Approximate values: calculated results with some random noise added.

Applied to indium substituted for aluminum or gallium at the interface between AlAs and the GaAs(001) substrate (0.78×10¹⁴ per cm²), approximate DFT-r2SCAN gives the shift of the band offsets (AlAs less GaAs) as about 0.00 eV.
The approximate DFT-HSE06 result for the top of the highest hop in which the guest moves of Va_P-mediated As_P diffusion in InP (indium phosphide) (1+ charge state) is 2.56 eV.
[approximate DFT-r2SCAN] The segregation energy (from the interior of Si) for the Si0.5Ge0.5/Si(001) heterojunction with B on an interfacial Ge or Si site (1.69×10¹⁴ per cm²) (remark: the alloy is an ordered stand-in) is -0.2 eV.
For a substitutional Al impurity at the Hf site paired with a substitutional Sr impurity at the Hf site (AlHf–SrHf) in o-hafnia (Pca21, No. 29), approximate DFT-r2SCAN gives the binding energy (positive if they attract) (Al_Hf(-1) + Sr_Hf(-2) → Al_Hf–Sr_Hf(-3)) as about 0.36 eV.
